Estimates, from a fitted model

# ML-estimated phonon thermal conductivity [W/(m K)]; ML-estimated heat of formation [eV/atom]; ML-estimated bulk modulus [GPa]
In4S3 = 1.10 -0.52 34.1
Ba5In2Sb6 (barium indium antimonide) = 0.72 -1.0 33.2